# ML estimates for real and hypothetical materials (not calculations)

compound, space group, case, functional, remark, result
ZnNi9PbO17, C2/c, -, "ML-r2SCAN, quasi-harmonic to first order", -, mean linear thermal expansion at 300 K by r2SCAN 7 10⁻⁶/K
PtNi, P4/mmm, (100) surface, ML-r2SCAN, -, surface energy 2.2 J/m²
β-Al0.25In0.25Ga1.5O3/β-Al1.5In0.5O3 on β-AlIn0.5Ga0.5O3(010), -, -, an ML model of a dielectric-dependent hybrid+SOC, this method failed a lab check, hole barrier from the first layer into the second 0.3 eV
LaPd2Cu2In (101) surface, Imm2, -, ML-RPBE, -, adsorption energy of CO by RPBE -1.0 eV
La15YIn4, P4/mmm, -, ML-r2SCAN, -, bulk modulus 34 GPa
AlAs0.5625P0.4375/Cd0.25Mg0.75S0.75Se0.25 on GaAs(001), -, -, ML-HSE06+SOC, this method failed a lab check, hole barrier from the first layer into the second 1.4 eV
a-Zr0.88Al0.12O1.94, -, -, ML-r2SCAN with HSE06's shift, a learned potential made the glass; this method failed a lab check, predicted Tauc gap 5.1 eV
BaAl2Ga8Au5, C2/m, -, ML-r2SCAN, -, plasma frequency 4.7 eV
LuMo(PO4)3, R3c, -, ML-HSE06, -, electronic permittivity 3.1
a-Lu2Zn2O5 gate dielectric on GaN, -, -, ML-r2SCAN with hybrid band edges, a learned potential made the glass; this method failed a lab check, electron barrier 0.3 eV
Ba2ZnN2 (110) on an InP (110) substrate, -, -, ML-r2SCAN+rVV10 with HSE06 band edges, -, valence offset (film less substrate) -0.2 eV
I4/mmm La2O2Te(101) on Pm-3m BaSnO3(100), -, -, ML-r2SCAN+rVV10 with HSE06 band edges, -, valence offset (film less substrate) 2.3 eV
La6Zn3In9FeIr4, P23, -, ML-r2SCAN, -, resistivity at 300 K 123 μΩ cm
AgMg (110)/ζ-Fe2N-type V2C (111) interface, -, -, ML-r2SCAN+rVV10, this method failed a lab check, work of separation 2.3 J/m²
"MoSi2 (101) contact to SrH2 (100), lattice match 2", -, -, ML-r2SCAN+rVV10 with HSE06 band edges, this method failed a lab check, electron barrier 1.5 eV
a-Si0.85Ti0.15O2, -, -, ML-r2SCAN, a learned potential made the glass, predicted gap with tail states 3.9 eV
a-Ti0.34Zr0.29Si0.27Ge0.1O2, -, -, ML-r2SCAN+rVV10, a learned potential made the glass, density 3.9 g/cm³
CuPd (110)/rock salt-type VC (110) interface, -, -, ML-r2SCAN+rVV10, this method failed a lab check, work of separation 3.9 J/m²
two-layer WSe2, -, -, ML-r2SCAN+rVV10, this method failed a lab check, work of separation 0.35 J/m²
Hf5TaC6 (001) surface, C2/m, -, ML-r2SCAN, -, work function 3.2 eV
Rh-doped Mo at 600 K, -, -, ML-r2SCAN, -, free energy of segregation to grain boundaries -1.3 eV
Sr (001)/rock salt-type NbN (110) interface, -, -, ML-r2SCAN+rVV10, this method failed a lab check, work of separation 2.0 J/m²
Nd3NiSb12Au5 (100) surface, P4/nmm, -, ML-r2SCAN, -, adsorption energy of OH by r2SCAN -1.0 eV
Ni-doped Mo at 700 K, -, -, ML-r2SCAN, -, free energy of segregation to grain boundaries -1.2 eV